crystal, symmetry, method, bulk modulus B0 [GPa]
C12Sb3VO32, "I-42m, No. 121", ML-r²SCAN, 22.6